Approximate values: calculated results with some random noise added.

When the In0.25Ga0.75As-on-GaAs(001) heterointerface is treated with approximate HSE, the band offset VBM(In0.25Ga0.75As) − VBM(GaAs) is 0.05 eV.
Applied to the interface of Ge on Si0.25Ge0.75(001) (remark: the alloy is an ordered stand-in), approximate HSE gives the band offset VBM(Ge) − VBM(Si0.25Ge0.75) as 0.0 eV.
Question: For the In0.5Al0.5As-on-InP(001) heterointerface, what is the band offset VBM(In0.5Al0.5As) − VBM(InP) in approximate HSE? Answer: 0.06 eV.
This section concerns the Ge/Si(110) heterojunction, whose band offset VBM(Ge) − VBM(Si) in approximate r²SCAN is 0.73 eV.
Approximate r²SCAN predicts the band offset VBM(In0.25Ga0.75N) − VBM(GaN) for the In0.25Ga0.75N-on-GaN(0001) heterointerface to be about 0.31 eV.
The band offset VBM(In0.5Ga0.5P) − VBM(GaAs) for the In0.5Ga0.5P-on-GaAs(001) heterointerface, according to approximate r²SCAN, is about -0.2 eV.
For the band offset VBM(Al0.5Ga0.5As) − VBM(GaAs) for the Al0.5Ga0.5As-on-GaAs(001) heterointerface, the approximate r²SCAN value is about -0.3 eV.
The band offset VBM(GaAs) − VBM(Ge) that approximate HSE assigns to the interface of GaAs on Ge(110) is about -0.4 eV.
Approximate r²SCAN predicts the band offset VBM(Ge) − VBM(Si) for the Ge/Si(111) heterojunction to be 0.91 eV.
Approximate r²SCAN | the interface of GaAs on Ge(001) | band offset VBM(GaAs) − VBM(Ge) | about -0.85 eV
When the interface of Al0.25Ga0.75As on GaAs(001) is treated with approximate HSE, the band offset VBM(Al0.25Ga0.75As) − VBM(GaAs) is -0.3 eV.
Question: For the interface of In0.5Ga0.5P on GaAs(001), what is the band offset VBM(In0.5Ga0.5P) − VBM(GaAs) in approximate r²SCAN? Answer: -0.2 eV.
Approximate HSE band offset VBM(In0.5Al0.5As) − VBM(In0.5Ga0.5As) for the In0.5Al0.5As-on-In0.5Ga0.5As(001) heterointerface: -0.33 eV.
